# Machine-learning estimates for known or invented materials (not first-principles results)

ML-r2SCAN+rVV10 with HSE06 band edges run on P63/mmc Re(0001) on Pmc21 AlInN2(100) [wurtzite (11-20)] (remark: this method failed a lab check) finished: electron Schottky barrier = 0.36 eV